A fitted model's guesses for known or invented materials (not first-principles results)

We ran ML-r2SCAN on a-Al₂O₃ covered by MoTa (remark: a learned potential made the glass) and found that its work per unit area to separate the interface without relaxation is 2.65 J/m2.
When a-Al₂O₃ covered by crystalline NbWC₂ is calculated with ML-r2SCAN (remark: a learned potential made the glass), the work per unit area to separate the interface without relaxation is 1.10 J/m2.
When a-Al₂O₃ covered by ReTa, with 4.5 interfacial O atoms per nm² is calculated with ML-r2SCAN (remark: a learned potential made the glass), the work per unit area to separate the interface without relaxation is 2.47 J/m2.
When a-SiO₂ covered by crystalline CdNb is calculated with ML-r2SCAN (remark: a learned potential made the glass), the work per unit area to separate the interface without relaxation is 0.84 J/m2.
When a-HfSiO₄ covered by Pd₃Hf is calculated with ML-r2SCAN (remark: a learned potential made the glass), the work per unit area to separate the interface without relaxation is 1.08 J/m2.
When a-SiO₂ covered by crystalline Zn₃AlC₄ is calculated with ML-r2SCAN (remark: a learned potential made the glass), the work per unit area to separate the interface without relaxation is 1.10 J/m2.
We ran ML-r2SCAN on a-ZrO₂ covered by Sr₃Y (remark: a learned potential made the glass) and found that its work per unit area to separate the interface without relaxation is 3.54 J/m2.
We ran ML-r2SCAN on Ir3Tl on amorphous ZrO2 with 4.5 O/nm² between them (remark: a learned potential made the glass) and found that its work per unit area to separate the interface without relaxation is 1.97 J/m2.